Compound  Symmetry  Method  Shear modulus [GPa]
ScPt  Pnma, orthorhombic  ML-r2SCAN meta-GGA  39.8